Machine-learning estimates for materials that may not exist.

Ti6Sn5 in Immm was studied in ML-r2SCAN, where its shear elastic modulus equals 63 GPa.
Y2AlFC in P4/mmm was studied in ML-r2SCAN, where its shear elastic modulus equals 72 GPa.
In8Sb in I4/mmm was studied in ML-r2SCAN, where its shear elastic modulus equals 5.4 GPa.
Within ML-r2SCAN, LaSc21Pa7In5Os28Rh2 in Cm is found to have a shear elastic modulus of 73 GPa.